crystal; space group; functional; electron polaron binding [meV]
monoclinic BaAgScS3; No. 11; ML-r2SCAN+rVV10 and r2SCAN; 56
SrY2O4; Fd-3m; ML-r2SCAN; 139
triclinic Cs5BaTaP4; No. 2; ML-r2SCAN; 40
HfMo2O8; Cmce; ML-r2SCAN; 189
orthorhombic Ba2Ta2O7; No. 36; ML-r2SCAN; 241
trigonal SrAg2Te2; No. 164; ML-r2SCAN; 9
KPb2BrO6; P-1; ML-r2SCAN; 147
triclinic K2La3TbAg2S8; No. 1; ML-r2SCAN; 83
rhombohedral Li4Sn3S8; No. 166; ML-r2SCAN+rVV10 and r2SCAN; 57
rhombohedral Sr3LuRhO6; No. 167; ML-r2SCAN; 277
KBa2Sr2LiIn2O8; P4/mmm; ML-r2SCAN; 121
orthorhombic SrCuScTeSe2; No. 63; ML-r2SCAN+rVV10 and r2SCAN; 41
hexagonal Cs3P; No. 194; ML-r2SCAN; 20
monoclinic Ag3SnP7; No. 11; ML-r2SCAN; 0
tetragonal K2NaAlH2F4; No. 139; ML-r2SCAN+rVV10 and r2SCAN; 233
tetragonal CaCdS2; No. 115; ML-r2SCAN+rVV10 and r2SCAN; 40